Estimated by a model fitted to DFT

α-Al(111) deposited on hexagonal ZnS(10-10) [4H polytype] | surrogate r2SCAN+rVV10 (remark: this method failed a lab check: work of separation) | work of separation per unit area 0.77 J m⁻²
Pm-3m PrHg(110) on Pnma Cr3C(001) | surrogate r2SCAN+rVV10 | work of separation per unit area 3.11 J m⁻²
bcc Mo(110) deposited on paraelectric BaAl2O4(0001) | surrogate r2SCAN+rVV10 (remark: this method failed a lab check: work of separation) | work of separation per unit area 1.8 J m⁻²
hexagonal ZrB2(10-11) deposited on hexagonal NbN(10-10) | surrogate r2SCAN+rVV10 | work of separation per unit area 3.15 J m⁻²
hexagonal Pt2Ge(10-10) deposited on scheelite CaWO4(112) | surrogate r2SCAN+rVV10 (remark: this method failed a lab check: work of separation) | work of separation per unit area 0.72 J m⁻²
P4/mbm Ta3B2(100) on R-3m CuInO2(01-12) | surrogate r2SCAN+rVV10 (remark: this method failed a lab check: work of separation) | work of separation per unit area 3.19 J m⁻²
hcp Er(0001) deposited on cubic PtSn2(111) | surrogate r2SCAN+rVV10 | work of separation per unit area 2.62 J m⁻²
NbC(110) (rock salt structure)/Ce(111) interface | surrogate r2SCAN+rVV10 (remark: this method has passed no lab check, and failed one on pairs that react) | interface separation energy 4.13 J m⁻²
cubic SrMg(100) deposited on B1 NaI(100) | surrogate r2SCAN+rVV10 (remark: this method failed a lab check: work of separation) | work of separation per unit area 0.28 J m⁻²
D022 NbGa3(101) deposited on zircon-type ZrSiO4(110) | surrogate r2SCAN+rVV10 (remark: this method failed a lab check: work of separation) | work of separation per unit area 1.05 J m⁻²
cubic ZrB12(110) deposited on rhombohedral ZnTiO3(10-14) | surrogate r2SCAN+rVV10 (remark: this method failed a lab check: work of separation) | work of separation per unit area 2.28 J m⁻²
tetragonal ZrS(001) deposited on rhombohedral RbSmO2(0001) | surrogate r2SCAN+rVV10 (remark: this method failed a lab check: work of separation) | work of separation per unit area 0.21 J m⁻²
P213 FeSi(100) on Pnma YF3(010) | surrogate r2SCAN+rVV10 | work of separation per unit area 0.7 J m⁻²
bcc Li(110) deposited on cubic LuMg(100) | surrogate r2SCAN+rVV10 | work of separation per unit area 1.48 J m⁻²
C2/m Ni3Sn4(100) on Pna21 ZnSiN2(010) | surrogate r2SCAN+rVV10 (remark: this method failed a lab check: work of separation) | work of separation per unit area 2.11 J m⁻²
P-3m1 HfTe2(0001) on Fm-3m Ca(111) | surrogate r2SCAN+rVV10 | work of separation per unit area 1.68 J m⁻²
zircon-type CaCrO4(101) deposited on trigonal MgI2(0001) | surrogate r2SCAN+rVV10 | work of separation per unit area 0.25 J m⁻²
Cmcm TaB(001) on P63/mmc LaSeF(10-10) | surrogate r2SCAN+rVV10 (remark: this method failed a lab check: work of separation) | work of separation per unit area 1.32 J m⁻²
rhombohedral NaLuS2(10-14) deposited on orthorhombic Bi2SiO5(100) | surrogate r2SCAN+rVV10 | work of separation per unit area 1.07 J m⁻²
cubic HfPdSn(100) deposited on chalcopyrite ZnSnSb2(100) | surrogate r2SCAN+rVV10 | work of separation per unit area 1.57 J m⁻²
tetragonal BaAu2O4(100) deposited on orthorhombic MgGeN2(100) | surrogate r2SCAN+rVV10 | work of separation per unit area 2.1 J m⁻²
hexagonal NbSe2(0001) deposited on trigonal NiTe2(0001) | surrogate r2SCAN+rVV10 | work of separation per unit area 0.44 J m⁻²
orthorhombic Ba2ZnSb2(010) deposited on chalcopyrite CuBS2(101) | surrogate r2SCAN+rVV10 | work of separation per unit area 1.07 J m⁻²
P63/mmc Ru(10-11) on Immm CsS(011) | surrogate r2SCAN+rVV10 (remark: this method failed a lab check: work of separation) | work of separation per unit area 1.62 J m⁻²
orthorhombic KO(111) deposited on rhombohedral AlF3(0001) | surrogate r2SCAN+rVV10 | work of separation per unit area 0.52 J m⁻²
orthorhombic RuB2(001) deposited on cubic HfPdSn(100) | surrogate r2SCAN+rVV10 (remark: this method failed a lab check: work of separation) | work of separation per unit area 3.16 J m⁻²
P63/mmc Hf(0001) on Fm-3m Au(110) | surrogate r2SCAN+rVV10 | work of separation per unit area 4.12 J m⁻²
orthorhombic TaNi3(001) deposited on hexagonal ZrNi3(10-10) | surrogate r2SCAN+rVV10 | work of separation per unit area 5.41 J m⁻²
monoclinic Nb2Se(001) deposited on hexagonal TiSe(10-10) | surrogate r2SCAN+rVV10 | work of separation per unit area 0.96 J m⁻²
cubic LaS(100) deposited on α-Mg3Sb2(0001) | surrogate r2SCAN+rVV10 (remark: this method failed a lab check: work of separation) | work of separation per unit area 1.1 J m⁻²
cubic V3Si(111) deposited on hexagonal BaAg5(0001) | surrogate r2SCAN+rVV10 | work of separation per unit area 2.6 J m⁻²
Au(001) on V-ended SrVO3(001) (cubic perovskite structure) | surrogate r2SCAN+rVV10 (remark: this method has passed no lab check, and failed one on pairs that react) | interface separation energy 1.03 J m⁻²